monolayer SnS2 on Al(100); ML-r2SCAN+rVV10; ideal work of separation (unrelaxed) 7.5 J/m^2
monoclinic Ta2O3(SeO3)2 (space group #14), Li(i) center; ML-HSE06 (remark: further charges may be stable); (+/0) CTL above the VBM 4.0 eV
Sr2Ga17 (space group R-3m); ML-r2SCAN; room-temperature resistivity 37 μΩ-cm
MgSrO2 (space group P-4m2), (112) surface; ML-r2SCAN; VBM depth below vacuum 4.0 eV